Estimated by a model fitted to DFT

estimated r²SCAN+rVV10 predicts that Pm-3m VTc(110) covered by P4/mbm Ta3B2(100) has a work of separation of 5.27 J m⁻².

estimated r²SCAN+rVV10 gives I41/a BaAu2O4(112) covered by Pm-3m TiIr3(110) (remark: this method failed a lab check: work of separation) a work of separation of 4.35 J m⁻².

estimated r²SCAN+rVV10 gives R-3m NaLuS2(10-14) covered by P21/m ZrSe3(001) a work of separation of 0.42 J m⁻².

estimated r²SCAN+rVV10 gives P3121 GeO2(10-10) covered by P-31c Ti3O(0001) (remark: this method failed a lab check: work of separation) a work of separation of 4.62 J m⁻².

estimated r²SCAN+rVV10 gives the Li(110)/scheelite-structured CaMoO4(001) interface (remark: this method failed a lab check: a work of adhesion's change between two substrates) a work of separation of 1.21 J m⁻².

estimated r²SCAN+rVV10 gives Im-3m V(111) on Pm-3m ScPt3(111) a work of separation of 4.46 J m⁻².

estimated r²SCAN+rVV10 predicts that Fddd TiGe2(111) on P4/mmm TiAl(101) has a work of separation of 2.7 J m⁻².

estimated r²SCAN+rVV10 predicts that P63/mmc Hf(0001) on P63/mmc PdTe(10-10) has a work of separation of 3.17 J m⁻².